Machine-learning estimates, not calculations

With ML-DFT-HSE06, we obtain for a pair made of Sn on the Si site and F on the C site (Sn_Si–F_C) in 4H-SiC (remark: shallow levels aren't counted) a (+1/0) donor level above the valence band of 2.7 eV.

With ML-predicted DFT-HSE06, we obtain for a pair made of W on the In site and Mo on the In site (W_In–Mo_In) in InP (remark: shallow levels aren't counted) a (+4/+3) transition level above the valence band of 0.07 eV.

With estimated DFT-HSE06, we obtain for a pair made of Y on the Hf site and Ti on the Zr site (Y_Hf–Ti_Zr) in HfZrO4 (Pc) (chemically ordered alloy) (remark: shallow levels aren't counted) a (-1/-2) double acceptor level above the valence band of 3.99 eV.

Calculations on a pair made of the C interstitial and P on the Si site (C_i–P_Si) in beta-Si3N4 (P63/m) with estimated DFT-HSE06 (remark: shallow levels aren't counted) yield a (+2/+1) double donor level above the valence band of 1.09 eV.

With surrogate DFT-HSE06, we obtain for Ni on Al's site next to Sr on La's site in rhombohedral LaAlO3 (R-3c) (remark: shallow levels aren't counted) a (+2/+1) double donor level above the valence band of 0.14 eV.

With ML-DFT-HSE06, we obtain for a pair made of Li on the Si site and B on the Si site (Li_Si–B_Si) in α-quartz SiO2 (remark: shallow levels aren't counted) a (-1/-2) double acceptor level above the valence band of 3.58 eV.

With ML-predicted DFT-HSE06, we obtain for Pd on Si's site next to Pt on Si's site in diamond cubic Si (Fd-3m) (remark: shallow levels aren't counted) a (+2/+1) double donor level above the valence band of 0.06 eV.

Calculations on a pair made of the Li interstitial and Y on the Sc site (Li_i–Y_Sc) in cubic Sc2O3 (Ia-3) with surrogate DFT-HSE06 (remark: shallow levels aren't counted) yield a (+1/-1) transition level above the valence band of 5.24 eV.

Calculations on a pair made of Si on the In site and Se on the O site (Si_In–Se_O) in bixbyite In2O3 (Ia-3) with ML-DFT-HSE06 (remark: shallow levels aren't counted) yield a (+3/+1) transition level above the valence band of 1.22 eV.

Calculations on a pair made of Na on the Ge site and Hf on the Ge site (Na_Ge–Hf_Ge) in alpha-quartz GeO2 with estimated DFT-HSE06 (remark: shallow levels aren't counted) yield a (+1/0) donor level above the valence band of 1.45 eV.

Calculations on C on Ga's site next to interstitial Be in zinc-blende GaP (F-43m) with ML-estimated DFT-HSE06 (remark: shallow levels aren't counted) yield a (+1/0) donor level above the valence band of 1.61 eV.

With ML-predicted DFT-HSE06, we obtain for a pair made of the Co interstitial and N on the O site (Co_i–N_O) in MgO (remark: shallow levels aren't counted) a (+3/+2) triple donor level above the valence band of 0.24 eV.